ML estimates for possibly hypothetical materials.

We ran ML-DFT-r2SCAN on Rh₅AgIn₄(110) surface in P4/mmm and found that its surface energy is 1.43 J/m².
When ML PbI₂ in contact with Ca₂N is calculated with ML-r2SCAN+rVV10 with HSE06 band edges (remark: this method failed a lab check), the electron barrier is 0.85 eV.